These calculated values have been blurred a little, so none is exact.

Density functional theory with approximate DFT (r2SCAN) puts the solute-vacancy binding energy (positive if they attract) for V(Ti)-mediated Ru(Ti) diffusion in hcp titanium at 0.27 eV.
With approximate DFT (r2SCAN), the solute-vacancy binding energy (positive if they attract) for Au migration by the vacancy mechanism in W (Im-3m, bcc, on W's site, paired with a vacancy of W) is 0.98 eV.
Entry for V(Ru)-mediated Ta(Ru) diffusion in hcp ruthenium: approximate DFT (r2SCAN) solute-vacancy binding energy (positive if they attract) = about 0.14 eV.
Note on V(Rh)-mediated Zn(Rh) diffusion in fcc rhodium: solute-vacancy binding energy (positive if they attract) with approximate DFT (r2SCAN) is 0.04 eV.
This section concerns V(Cu)-mediated Mg(Cu) diffusion in fcc copper, whose solute-vacancy binding energy (positive if they attract) in approximate DFT (r2SCAN) is 0.16 eV.
For V(Cu)-mediated Mg(Cu) diffusion in fcc copper, the solute-vacancy binding energy (positive if they attract) at the approximate DFT (r2SCAN) level of theory is about 0.15 eV.
For V(Al)-mediated Cr(Al) diffusion in fcc aluminum (remark: The lowest form has the vacancy as far from the guest as the definition allows, so they may repel, and be kept together only by the definition), the solute-vacancy binding energy (positive if they attract) expected from approximate DFT (r2SCAN) is about 0.03 eV.
As for V(Nb)-mediated Sn(Nb) diffusion in bcc niobium, the solute-vacancy binding energy (positive if they attract) with approximate DFT (r2SCAN) comes out at 0.42 eV.
For reference, the approximate DFT (r2SCAN) solute-vacancy binding energy (positive if they attract) for V(Pt)-mediated Zr(Pt) diffusion in fcc platinum is -0.10 eV.
For the solute-vacancy binding energy (positive if they attract) of Cu migration by the vacancy mechanism in Au (Fm-3m, fcc, on Au's site, paired with a vacancy of Au), approximate DFT (r2SCAN) yields about 0.08 eV.
The approximate DFT (r2SCAN) number for the solute-vacancy binding energy (positive if they attract) of V(Cu)-mediated Nb(Cu) diffusion in fcc copper is 0.07 eV.
